Surrogate-model predictions

Compound, Symmetry, System, Functional, Remark, Result
silicon, -, nearest-neighbor pair of interstitial lithium and bismuth at a silicon site, ML-HSE06, shallow levels aren't counted, ε(+1/0) referenced to the valence band edge 0.94 eV
rutile O2Sn, "P4_2/mnm, tetragonal", pair made of interstitial vanadium and a vacancy on the oxygen sublattice, surrogate HSE06 hybrid DFT, -, binding energy of the complex for V(O)^{1+} + vanadium(i)^{2+} → (V(O)-vanadium(i))^{3+} (energy cost of separating the pair) 0.42 eV
HfO2, -, "0 state of interstitially diffusing Se, polar orthorhombic", surrogate HSE06, -, migration barrier 1.03 eV
hexagonal La2O3, -, Sb on La's site next to interstitial F, estimated HSE06, -, stabilization energy of the pair in Sb_La(0) + F_i(-1) → Sb_La–F_i(-1) 0.4 eV
zircon (ZrSiO4), -, Al-on-Si substitution next to an extra Co atom between lattice sites, ML-HSE06, shallow levels aren't counted, transition level above valence band (0/-1) 5.72 eV
α-Al2O3, -, N occupying one O site in the first coordination shell of substitutional Li on the Al site, estimated HSE06, -, "complex binding energy, Li_Al(-2) + N_O(-1) → Li_Al–N_O(-3) -1.43 eV"
wurtzite AlN, P63mc, substitutional W on the Al site directly beside W at a site normally held by Al, ML-predicted HSE06, -, pair binding energy for a Fermi level at mid-gap -0.03 eV
SiC, P63mc, "Ca migration by the interstitial mechanism, 4H, charge +2", ML-r2SCAN, -, migration barrier 2.22 eV
wurtzite GaN, -, K interstitial adjacent to C on the N sublattice, ML-estimated HSE06, -, binding energy (positive if they attract) (Fermi level at the valence band's top) -0.06 eV
"In0.5Ga0.5As, with In and Ga in alternate (001) planes (the real alloy is mostly random)", -, nearest-neighbour pair of Si on the Ga sublattice and substitutional N on the As site, ML-estimated HSE06, -, reaction energy gain for N_As(0) + Si_Ga(+1) → N_As–Si_Ga(+1) -0.03 eV
baddeleyite (ZrO₂), -, vanadium at an interstitial site next to a substitutional nickel impurity at the zirconium site, ML-estimated HSE, -, binding energy (energy cost of separating the pair) for Ni_{Zr}⁻² + vanadiumᵢ⁻¹ -> (Ni_{Zr}-vanadiumᵢ)⁻³ 0.98 eV
monoclinic Ga2O3, -, As atom occupying an O site paired with Mo on the Ga site, ML-HSE06, shallow levels aren't counted, transition level above valence band (+3/+2) 1.21 eV